Task: estimate the ML-HSE06 hybrid DFT result for a tellurium monovacancy (VTe) in NaCd2AlTe4 (I-42m) (remark: further charges may be stable).
Answer: transition level above valence band (0/-1) 1.88 eV